a-Ta$_{0.9}$Sr$_{0.1}$O$_{2.35}$/monolayer WS$_{2}$ interface by ML-r²SCAN with hybrid band edges (remark: a learned potential made the glass; this method failed a lab check) => electron barrier 0.91 eV
a-P$_{0.8}$Ta$_{0.2}$O$_{2.5}$/4H-SiC interface by ML-r²SCAN with hybrid band edges (remark: a learned potential made the glass; this method failed a lab check) => electron barrier 3.30 eV
a-Al$_{0.7}$Si$_{0.3}$O$_{1.29}$N$_{0.14}$/Si interface by ML-r²SCAN with hybrid band edges (remark: a learned potential made the glass; this method failed a lab check) => electron barrier 1.70 eV
a-Lu$_{0.9}$Mg$_{0.1}$O$_{1.45}$/Si$_{3}$Ge interface by ML-r²SCAN with hybrid band edges (remark: a learned potential made the glass; this method failed a lab check) => electron barrier 1.96 eV